Crystal & Space group & Theory & Largest phonon band gap [cm⁻¹] \\
\hline
BaGd$_2$ZnO$_5$ & P-3m1, trigonal & ML-r2SCAN & 30 \\
BaNi(CO3)2 & R-3 & ML-r2SCAN & 311 \\
SrIn$_2$O$_4$ & Cmcm, orthorhombic & ML-r2SCAN & 0 \\
Ru$_5$P$_3$ & I4/mcm, tetragonal & ML-r2SCAN & 21 \\
NaBeP & P4/nmm & ML-r2SCAN & 51 \\
Ca2Sn & Pnma & ML-r2SCAN & 6 \\
Sr$_{12}$Mg$_2$Al$_{15}$SbO$_{39}$ & R3, rhombohedral & ML-r2SCAN & 50 \\
ThFeBi$_2$Se$_6$ & C2, monoclinic & ML-r2SCAN+rVV10 & 8 \\
ZnAlNS & Pca2$_1$, orthorhombic & ML-r2SCAN & 43 \\
BaF$_3$ & Pmmn, orthorhombic & ML-r2SCAN & 50 \\
K$_4$RuO$_4$ & C2/m, monoclinic & ML-r2SCAN & 135 \\
FrRbZn$_2$HgO$_5$ & C222$_1$, orthorhombic & ML-r2SCAN & 106 \\
NaCuSe4 & P2/c & ML-r2SCAN & 33 \\
RbNa3Li4Ti4Te9S3 & P21 & ML-r2SCAN & 42 \\
In$_2$NiH$_{10}$C$_8$N$_7$ & P-1, triclinic & ML-r2SCAN+rVV10 & 1376 \\
K2Na14Pb3O14 & Immm & ML-r2SCAN & 12 \\
Ac3Ag3Bi4 & I-43d & ML-r2SCAN+rVV10 & 2 \\
YCuO & P-62m & ML-r2SCAN & 42 \\
Fe(SO$_3$)F & P2$_1$/c, monoclinic & ML-r2SCAN+U & 207 \\
KY21Mn7InS44 & C2 & ML-r2SCAN+rVV10 & 12 \\
TaTiMnGaPtO10 & Pmm2 & ML-r2SCAN & 12 \\
K2TiW2O9 & R3 & ML-r2SCAN & 94 \\
Rb$_2$CrO$_4$ & P-1, triclinic & ML-r2SCAN & 449 \\
Sr$_2$LaPaO$_6$ & P2$_1$/c, monoclinic & ML-r2SCAN & 58 \\